Task: estimate the ML-r²SCAN+rVV10 with HSE06 band edges result for a hexagonal BN(0001)/rhombohedral Al2O3(0001) stack.
Answer: valence-band edge of the film above that of the substrate 0.16 eV

Task: estimate the ML-r²SCAN+rVV10 with HSE06 band edges result for a rhombohedral Ga2O3(0001)/InGaSb2(100) [zincblende (110)] stack.
Answer: valence-band edge of the film above that of the substrate -3.25 eV

Task: estimate the ML-r²SCAN+rVV10 with HSE06 band edges result for a SnS2(0001)/CaF2(110) stack.
Answer: valence-band edge of the film above that of the substrate 1.52 eV

Q: What does ML-r²SCAN+rVV10 with HSE06 band edges give for a TiS2(0001)/Li2ZrF6(20-21) stack?
A: The valence-band edge of the film above that of the substrate is 5.16 eV.

Q: What does ML-r²SCAN+rVV10 with HSE06 band edges give for a PrOCl(001)/BeTe(110) stack (remark: 4f levels left out)?
A: The valence-band edge of the film above that of the substrate is -2.61 eV.

Q: What does ML-r²SCAN+rVV10 with HSE06 band edges give for a ZnSiAs2(101)/Si(110) stack?
A: The valence-band edge of the film above that of the substrate is 0.03 eV.

Q: What does ML-r²SCAN+rVV10 with HSE06 band edges give for a CuBSe2(101)/CdZnTe2(112) [zincblende (110)] stack?
A: The valence-band edge of the film above that of the substrate is 0.17 eV.

Q: What does ML-r²SCAN+rVV10 with HSE06 band edges give for F-43m BeSe(110) on Fm-3m Li2Te(111)?
A: The valence-band edge of the film above that of the substrate is -1.40 eV.

Task: estimate the ML-r²SCAN+rVV10 with HSE06 band edges result for a Sr2Nb2O7(010)/AlGaAs2(001) [zincblende (100)] stack, coincidence cell 3.
Answer: valence-band edge of the film above that of the substrate -3.63 eV

Task: estimate the ML-r²SCAN+rVV10 with HSE06 band edges result for a ScN(100)/TiO2(110) [P4_2/mnm] stack, coincidence cell 3.
Answer: valence-band edge of the film above that of the substrate 2.75 eV

Q: What does ML-r²SCAN+rVV10 with HSE06 band edges give for a TlErS2(0001)/Sr2Si(100) stack (remark: 4f levels left out)?
A: The valence-band edge of the film above that of the substrate is -1.09 eV.

Q: What does ML-r²SCAN+rVV10 with HSE06 band edges give for a RbLaSe2(0001)/NaErS2(0001) stack (remark: 4f levels left out)?
A: The valence-band edge of the film above that of the substrate is 0.26 eV.

Task: estimate the ML-r²SCAN+rVV10 with HSE06 band edges result for an AgCu2PS4(010)/MgGeN2(100) stack.
Answer: valence-band edge of the film above that of the substrate 1.18 eV

Task: estimate the ML-r²SCAN+rVV10 with HSE06 band edges result for a ZnGa2O4(100)/AlInP2(100) [zincblende (110)] stack.
Answer: valence-band edge of the film above that of the substrate -2.83 eV

Task: estimate the ML-r²SCAN+rVV10 with HSE06 band edges result for P31c Ge3N4(10-10) on Pnma LaYO3(001).
Answer: valence-band edge of the film above that of the substrate 1.27 eV

Task: estimate the ML-r²SCAN+rVV10 with HSE06 band edges result for a ZrOS(100)/Bi2GeTe4(0001) stack.
Answer: valence-band edge of the film above that of the substrate -0.75 eV

Task: estimate the ML-r²SCAN+rVV10 with HSE06 band edges result for a Mg2V2O7(001)/cubic GeTe(110) stack.
Answer: valence-band edge of the film above that of the substrate -4.10 eV

Task: estimate the ML-r²SCAN+rVV10 with HSE06 band edges result for a CsF(100)/SrAgP(10-10) stack.
Answer: valence-band edge of the film above that of the substrate -5.36 eV

Q: What does ML-r²SCAN+rVV10 with HSE06 band edges give for Amm2 BaTiO3(010) on Fd-3m MgRh2O4(100)?
A: The valence-band edge of the film above that of the substrate is -1.33 eV.

Q: What does ML-r²SCAN+rVV10 with HSE06 band edges give for a BaF2(111)/La4Ti3O12(0001) stack?
A: The valence-band edge of the film above that of the substrate is -2.78 eV.

Q: What does ML-r²SCAN+rVV10 with HSE06 band edges give for a CuGaSe2(110)/GaP(110) stack?
A: The valence-band edge of the film above that of the substrate is 0.17 eV.

Q: What does ML-r²SCAN+rVV10 with HSE06 band edges give for an YNiBi(110)/hexagonal CdS(11-20) stack?
A: The valence-band edge of the film above that of the substrate is 2.17 eV.

Q: What does ML-r²SCAN+rVV10 with HSE06 band edges give for an YAlO3(100)/hexagonal MoTe2(0001) stack?
A: The valence-band edge of the film above that of the substrate is -2.66 eV.

Task: estimate the ML-r²SCAN+rVV10 with HSE06 band edges result for an InVO4(010)/BaF2(111) stack, coincidence cell 3.
Answer: valence-band edge of the film above that of the substrate 0.91 eV